# Neural-network predictions for real and hypothetical materials (not first-principles results)

Crystal; Space group; Case; Functional; Remark; Result
Pb2Te3; C2/c; -; ML-G0W0 with spin-orbit coupling; -; predicted band gap 0.67 eV
Rb2FeF4; I4/mmm; -; ML-r2SCAN+U and HSE06; -; ε_inf 2.12
Bi3H10C14N; I-43m; C vacancy; ML-HSE06; further charges may be stable; E(+/0) - E_VBM 0.77 eV
triclinic Na2InGaSn2S8; P-1, triclinic; at 300 kelvin; ML-r2SCAN+rVV10; -; isotopically pure lattice thermal conductivity 1.16 W m-1 K-1
amorphous Hf74La13Ba13 oxide; -; -; ML-r2SCAN with HSE06's shift; "a learned potential made the glass; this method failed a lab check"; predicted Tauc gap 5.51 eV
tetragonal TiV2Ga2; P4/mbm, tetragonal; neutral vanadium-site vacancy, V-rich; ML-r2SCAN; -; formation enthalpy 2.11 eV
orthorhombic Dy5Ru2Te2; Cmce, orthorhombic; -; ML-r2SCAN; 4f levels left out; predicted band gap 0.00 eV
triclinic Hf10ZnCdPd10O42; P-1, triclinic; -; ML-PBEsol; -; formation energy from the elements -1.96 eV per atom